Estimates, from a fitted model

compound | ML-estimated band gap [eV]
BaTl12O19: 2.12
Cs11Tl5.95In0.05Cl29: 3.29
Sb5Se6: 0.78
KInI4: 2.88
SrBiS2Br: 1.55
NaNdSe2O7: 4.64
CsSn0.12Ge0.88Br3 (R3m): 2.38
Eu4In2SiSb2O14: 2.53
Si0.8Ge0.2SbTe3: 0.59
LiBrO3: 5.66
Si0.4C0.6: 2.88
K3SbS3 (potassium trithioantimonate(III)): 2.80
Ti0.76Sn0.24SiO4: 3.57
FeAs0.98Si0.02Se: 0.28
BaSmAgTe3: 1.40
SrCu2SnSe4: 1.59
ScClO: 5.73
Ca2TaAlAs6O15: 3.77
La3SbW0.95Mo0.05O9: 3.23
Ca3Cd(SeO3)4: 4.75
CaCr0.4Mo0.6O4: 3.40
Cs2KTmBr6: 5.53
Hg0.8Zn0.2Se: 0.40
Te0.05Hg0.1Sb0.9Ga0.95: 0.62